Q: What does ML-r2SCAN+rVV10 with HSE06 band edges give for a selenium self-interstitial in tetragonal GeB$_{4}$Se$_{4}$ [#82] (at the defect's most favorable μ limit) (remark: further charges may be stable)?
A: The E$_{form}$ (E$_{F}$ at midgap) is 5.0 eV.

Q: What does ML-r2SCAN with HSE06 band edges give for Ca on Ba's site in Ba3CaGe2 [Ibam] (in the growth that favours it most) (remark: further charges may be stable)?
A: The E$_{form}$ (E$_{F}$ at midgap) is 0.0 eV.

Task: estimate the ML model of the study of a defect (r2SCAN, against HSE06's band edges) result for an interstitial nickel atom in monoclinic scandium oxide (Sc$_{2}$O$_{3}$) [#12] (remark: further charges may be stable).
Answer: defect formation energy E$_{f}$ (E$_{F}$ at midgap, most favorable chemical potentials) 2.3 eV

Task: estimate the ML model of the study of a defect (r2SCAN, against HSE06's band edges, with one trapped carrier's self-interaction removed) result for F on Te's site in K4FeTe3 [C2/m] (remark: further charges may be stable).
Answer: defect formation energy E$_{f}$ (E$_{F}$ at midgap, most favorable chemical potentials) 1.6 eV